β-Ga$_{2}$O$_{3}$(100) contacted by Cr; ML-r2SCAN with HSE06 band edges (remark: this method failed a lab check); electron barrier 0.26 eV
InGaP$_{2}$(001) contacted by LaS; ML-r2SCAN with HSE06 band edges (remark: this method failed a lab check); electron barrier 0.87 eV
InGaP$_{2}$(001) contacted by TaMoN; ML-r2SCAN with HSE06 band edges (remark: this method failed a lab check); electron barrier 0.77 eV
GaN(000$\bar{1}$) contacted by BeCu; ML-r2SCAN with HSE06 band edges (remark: this method failed a lab check); electron barrier 1.19 eV